Approximate values from a learned model for possibly hypothetical materials (not simulated directly):

When the point defect Mo$_{Ni}$ in Mo$_{2}$NiO$_{7}$ (P2$_{1}$) (in the growth that favours it most) is calculated with ML-r2SCAN with HSE06 band edges (remark: further charges may be stable), the E$_{form}$ at the VBM (q = +2) is -2.26 eV.
When the point defect C$_{P}$ in Ca$_{4}$SrP$_{8}$ (C2/m) (in the growth that favours it most) is calculated with ML-r2SCAN with HSE06 band edges (remark: further charges may be stable), the E$_{form}$ at the VBM (q = +2) is 2.70 eV.
We ran ML-r2SCAN with HSE06 band edges on the point defect V$_{O}$ in SrW$_{4}$O$_{16}$P$_{2}$ (I$\bar{4}$2m) (in the growth that favours it most) (remark: further charges may be stable) and found that its E$_{form}$ at the VBM (q = +2) is 0.76 eV.
We ran ML-r2SCAN+rVV10 with HSE06 band edges on In vacancy in In3AlAs4 (P-43m) (in the growth that favours it most) (remark: further charges may be stable) and found that its E$_{form}$ at the VBM (q = +2) is 2.31 eV.
We ran ML-r2SCAN+rVV10 with HSE06 band edges on carbon on the nitrogen site in GaScLaN3 (Cc) (at the allowed chemical potentials that minimize its formation energy) (remark: further charges may be stable) and found that its E$_{form}$ at the VBM (q = +2) is 0.86 eV.
We ran ML-r2SCAN with HSE06 band edges on the point defect N$_{i}$ in Ba$_{7}$Si$_{2}$Ge$_{14}$N$_{26}$ (Pc) (in the growth that favours it most) (remark: further charges may be stable) and found that its E$_{form}$ at the VBM (q = +2) is 2.04 eV.
We ran ML-r2SCAN+rVV10 with HSE06 band edges on S vacancy in Ba2P2S6 (P-1) (in the growth that favours it most) (remark: further charges may be stable) and found that its E$_{form}$ at the VBM (q = +2) is -0.50 eV.
We ran ML-r2SCAN with HSE06 band edges on the point defect N$_{Np}$ in NpPaK$_{2}$N$_{4}$ (P2/m) (in the growth that favours it most) (remark: further charges may be stable) and found that its E$_{form}$ at the VBM (q = +2) is 3.90 eV.
We ran ML-r2SCAN with HSE06 band edges on Zr on Sn's site in Pb5ZrSn4O15 (Cmm2) (in the growth that favours it most) (remark: further charges may be stable) and found that its E$_{form}$ at the VBM (q = +2) is 0.38 eV.
We ran ML-r2SCAN with HSE06 band edges on the point defect B$_{C}$ in silicon carbide (SiC) (P6$_{3}$mc) (in the growth that favours it most) (remark: further charges may be stable) and found that its E$_{form}$ at the VBM (q = +2) is 2.08 eV.
When the point defect N$_{O}$ in IrFe$_{3}$O$_{6}$ (Ia$\bar{3}$) (in the growth that favours it most) is calculated with ML-r2SCAN with HSE06 band edges (remark: further charges may be stable), the E$_{form}$ at the VBM (q = +2) is 2.31 eV.
When the point defect Mn$_{Zn}$ in V$_{2}$Zn$_{4}$O$_{9}$ (P2$_{1}$) (in the growth that favours it most) is calculated with ML-r2SCAN with HSE06 band edges (remark: further charges may be stable), the E$_{form}$ at the VBM (q = +2) is -3.09 eV.
When Si vacancy in AgLiCdSiS4 (I-4) (in the growth that favours it most) is calculated with ML-r2SCAN+rVV10 with HSE06 band edges (remark: further charges may be stable), the E$_{form}$ at the VBM (q = +2) is 0.77 eV.
We ran ML-r2SCAN with HSE06 band edges on the point defect Pt$_{Ga}$ in YGa$_{2}$N$_{3}$ (Imm2) (in the growth that favours it most) (remark: further charges may be stable) and found that its E$_{form}$ at the VBM (q = +2) is 2.70 eV.
We ran ML-r2SCAN+rVV10 with HSE06 band edges on the point defect C$_{As}$ in Sc$_{3}$AsSe$_{6}$ (C2) (in the growth that favours it most) (remark: further charges may be stable) and found that its E$_{form}$ at the VBM (q = +2) is 2.52 eV.
We ran ML-r2SCAN with HSE06 band edges on the point defect V$_{Zr}$ in Zr$_{3}$O$_{3}$N$_{2}$ (Cm) (in the growth that favours it most) (remark: further charges may be stable) and found that its E$_{form}$ at the VBM (q = +2) is 5.09 eV.
We ran ML-r2SCAN with HSE06 band edges on the point defect Be$_{U}$ in UBeO$_{4}$ (Pbcm) (in the growth that favours it most) (remark: further charges may be stable) and found that its E$_{form}$ at the VBM (q = +2) is 3.77 eV.
We ran ML-r2SCAN+rVV10 with HSE06 band edges on the point defect Te$_{i}$ in Mg$_{2}$HgTe$_{3}$ (Cc) (in the growth that favours it most) (remark: further charges may be stable) and found that its E$_{form}$ at the VBM (q = +2) is 0.94 eV.
When the point defect Tm$_{In}$ in indium(III) oxide (In$_{2}$O$_{3}$) (Ia$\bar{3}$) (in the growth that favours it most) is calculated with ML-r2SCAN with HSE06 band edges (remark: further charges may be stable), the E$_{form}$ at the VBM (q = +2) is 0.03 eV.
When the point defect N$_{O}$ in tuite (TCP) (in the growth that favours it most) is calculated with ML-r2SCAN with HSE06 band edges (remark: further charges may be stable), the E$_{form}$ at the VBM (q = +2) is -1.01 eV.
When Cr on Ge's site in Sr3Al3Ge2SbO14 (P321) (in the growth that favours it most) is calculated with ML-r2SCAN with HSE06 band edges (remark: further charges may be stable), the E$_{form}$ at the VBM (q = +2) is -2.55 eV.
When the point defect Br$_{Np}$ in NpSe$_{2}$Br$_{2}$ (P$\bar{1}$) (in the growth that favours it most) is calculated with ML-r2SCAN+rVV10 with HSE06 band edges (remark: further charges may be stable), the E$_{form}$ at the VBM (q = +2) is 1.46 eV.
We ran ML-r2SCAN+rVV10 with HSE06 band edges on the point defect V$_{Sb}$ in SmSrSbS$_{4}$ (Pnma) (in the growth that favours it most) (remark: further charges may be stable) and found that its E$_{form}$ at the VBM (q = +2) is 0.67 eV.
We ran ML-r2SCAN+rVV10 with HSE06 band edges on the point defect Co$_{Mg}$ in ordered Mg$_{0.75}$Hg$_{0.25}$Se (P$\bar{4}$3m) (in the growth that favours it most) (remark: further charges may be stable) and found that its E$_{form}$ at the VBM (q = +2) is 0.14 eV.